Surrogate-model predictions

Formula; System; Method; Remark; Result
monoclinic HfO2; B_Hf–Ba_Hf center; ML-HSE06; -; binding energy Eb (isolated defects minus complex) for (B_Hf-Ba_Hf)⁰ formed from B_Hf⁰ + Ba_Hf⁰ 2.32 eV
3C-SiC; Be_Si–Cl_C center; ML-predicted HSE06; shallow levels aren't counted; E(+1/-1) - E_VBM 2.22 eV